Estimates for ideal, clean interfaces

Compound	Functional	Remark	Work of separation [J/m²]
film of cubic LaPt2(111) on trigonal HfS2(0001)	surrogate r2SCAN+rVV10	this method failed a lab check: work of separation	1.5
film of B2 YAg(110) on pyrochlore Bi2Ru2O7(110)	surrogate r2SCAN+rVV10	-	4.13